Approximate values: calculated results with some random noise added.

Approximate HSE06 puts the binding energy (positive if they attract) (between neutral defects) for an Ag–Al defect pair (AgZn–AlZn) in cubic SZn at about 3.4 eV.
The segregation energy (from the interior of Si0.5Ge0.5) obtained with approximate HSE06 for an interstitial oxygen impurity at the film-substrate interface of Si0.5Ge0.5 on Ge(001) (sheet concentration of 1.55×10¹⁴ atoms/cm²) (remark: the alloy is an ordered stand-in) is -0.02 eV.
[approximate r2SCAN+rVV10 with HSE06 band edges] The hole barrier for delafossite PtCoO2 (11-20) on a tetragonal Zr3GeO8 (101) substrate (remark: this method failed a lab check: a barrier's change between two metals on one substrate) is about 2.7 eV.
Next is the junction between AlxGa1−xP (x = 0.75) and GaAs on a (001) GaAs substrate, where approximate HSE06 + SOC puts the electron barrier from the first layer into the second at 0.37 eV.
Property: valence offset (film less substrate); system: Pm-3m Ca3PN(110) on Pbcn AlTaO4(010); approximate r2SCAN+rVV10 with HSE06 band edges value: about 3.65 eV.
Question: For tetragonal BaWO4 (001) on cubic ZnGa2O4 (100), what is the valence offset (film less substrate) in approximate r2SCAN+rVV10 with HSE06 band edges? Answer: about 0.4 eV.
The approximate r2SCAN result for the migration barrier (within the (0 0 1) plane) of interstitial Zr diffusion in bulk 2H-MoS2 (P63/mmc, neutral) (remark: In r2SCAN a form with the displaced host atom further from the guest, or the host further rearranged, lies up to 0.3 eV below the lowest compact form) is about 0.77 eV.
The approximate r2SCAN migration barrier (in all three dimensions) for interstitial Cl diffusion in wurtzite BeO (P63mc, -1 charge state) is 2.2 eV.
The hole barrier from the lower sheet into the upper obtained with approximate r2SCAN+rVV10 with HSE06 band edges for a vertical SnS/WTeS heterostructure of monolayers (remark: this method failed a lab check: barrier for holes) is about -1.07 eV.
The predicted electron barrier from the lower sheet into the upper for a vertical YOBr/BiOCl heterostructure of monolayers, using approximate r2SCAN+rVV10 with HSE06 band edges, is about 2.66 eV.
